Learned estimates of DFT results for known or invented materials:

Crystal & Theory & Electron barrier height [eV] \\
\hline
RuAl(110)–Nb$_{2}$O$_{5}$(100) interface & ML-r²SCAN+rVV10 with HSE06 band edges & 0.56 \\